Surrogate-model predictions

Q: What does ML-r²SCAN give for migration of the C_O–Vac_O pair in bixbyite indium sesquioxide (space group Ia-3) (charge state 0)?
A: The migration barrier is 1.98 eV.

Task: estimate the ML-r²SCAN result for diffusion of interstitial molybdenum in gallium(III) phosphide (charge state +4).
Answer: migration barrier 1.93 eV

Q: What does ML-r²SCAN give for migration of the Cl_N–Vac_N pair in aluminum nitride (charge state +3)?
A: The migration barrier is 4.65 eV.

Q: What does ML-estimated r²SCAN give for migration of the Ta_Sc–Vac_Sc pair in bixbyite scandium(III) oxide (space group Ia-3) (charge state -1)?
A: The migration barrier is 3.13 eV.

Q: What does ML-predicted r²SCAN give for Fe migration by the interstitial mechanism in C (space group Fd-3m) (diamond-cubic, charge 0)?
A: The migration barrier is 1.25 eV.

Q: What does ML-estimated r²SCAN give for diffusion of interstitial arsenic in tetragonal strontium titanium oxide (space group I4/mcm) (charge state -1)?
A: The migration barrier is 1.12 eV.

Task: estimate the ML-r²SCAN result for Sn migration by the interstitial mechanism in SiC (space group P63mc) (4H, charge -2).
Answer: migration barrier 2.1 eV

Q: What does estimated HSE give for diffusion of interstitial nickel in zinc(II) oxide (charge state 0)?
A: The migration barrier is 0.75 eV.

Task: estimate the surrogate r²SCAN result for Mn migration by the vacancy mechanism in TaC (space group Fm-3m) (rock-salt, on C's site, paired with a vacancy of C).
Answer: migration barrier 4.04 eV

Q: What does estimated HSE give for W migration by the interstitial mechanism in Y2O3 (space group Ia-3) (bixbyite, charge +1)?
A: The migration barrier is 1.71 eV.

Q: What does ML-predicted HSE give for vanadium migration by the interstitial mechanism in BeO (space group P63mc) (wurtzite, charge +5)?
A: The migration barrier is 2.77 eV.

Task: estimate the ML-r²SCAN result for diffusion of interstitial bromine in zinc-blende boron nitride (space group F-43m) (charge state +1).
Answer: migration barrier 2.75 eV

Q: What does surrogate r²SCAN give for diffusion of interstitial bromine in rutile germanium oxide (space group P4_2/mnm) (charge state +1)?
A: The migration barrier is 0.74 eV.

Task: estimate the estimated HSE result for diffusion of interstitial beryllium in zircon-type ZrSiO4 (space group I4_1/amd) (charge state +2).
Answer: migration barrier 0.38 eV

Task: estimate the surrogate r²SCAN result for migration of the I_O–Vac_O pair in monoclinic zirconium oxide (space group P2_1/c) (charge state +3).
Answer: migration barrier 2.47 eV

Task: estimate the ML-predicted r²SCAN result for diffusion of interstitial antimony in β-silicon nitride (space group P6_3/m) (charge state +1).
Answer: migration barrier 0.08 eV

Task: estimate the ML-r²SCAN result for diffusion of interstitial palladium in garnet Y3Al5O12 (space group Ia-3d) (charge state 0).
Answer: migration barrier 0.59 eV

Q: What does ML-HSE give for diffusion of interstitial manganese in tetragonal stannous oxide (space group P4/nmm) (charge state +2)?
A: The migration barrier is 0.54 eV.

Task: estimate the ML-estimated HSE result for W migration by the interstitial mechanism in Cu2O (space group Pn-3m) (cuprite, charge +2).
Answer: migration barrier 1.37 eV

Task: estimate the ML-estimated r²SCAN result for migration of the Cd_Ge–Vac_Ge pair in germanium (charge state +2).
Answer: migration barrier 1.14 eV

Q: What does ML-predicted HSE give for diffusion of interstitial cobalt in orthorhombic yttrium trifluoride (space group Pnma) (charge state +3)?
A: The migration barrier is 2.05 eV.

Q: What does estimated r²SCAN give for diffusion of interstitial chromium in rhombohedral lanthanum aluminum oxide (space group R-3c) (charge state +3)?
A: The migration barrier is 2.14 eV.

Task: estimate the ML-HSE result for diffusion of interstitial manganese in magnesia (charge state +3).
Answer: migration barrier 0.93 eV

Q: What does surrogate r²SCAN give for migration of the Fe_Zn–Vac_Zn pair in zinc telluride (charge state -3)?
A: The migration barrier is 1.18 eV.